Machine-learning estimates for possibly hypothetical materials

crystal, space group, system, method, vacancy-induced Δμ_tot [μ_B]
tetragonal Zn2AgBO4, I-42m, neutral oxygen monovacancy, ML-r2SCAN meta-GGA, -0.001